Rough figures, taken from calculations and perturbed at random

[approximate HSE06] wurtzite AlN (P63mc), Ca on Al's site next to Y on Al's site: fixed-charge binding energy (q = +1) = -0.08 eV